Machine-learning estimates, not calculations

[surrogate r2SCAN] SiC, Ni_Si bound to a nearest-neighbour Si vacancy in charge state 0, 3C: migration energy = 4.63 eV
[ML-estimated r2SCAN] garnet Y3Al5O12, +2 state of Te_O–V_O pair: diffusion barrier = 2.53 eV
[surrogate r2SCAN] rock-salt ZrN, As_Zr with a neighbouring V_Zr: rate-limiting migration barrier = 3.53 eV
[estimated HSE06] alpha-quartz GeO2, nearest-neighbor pair of interstitial K and N replacing an O atom: complex binding energy for total charge +2 = -0.66 eV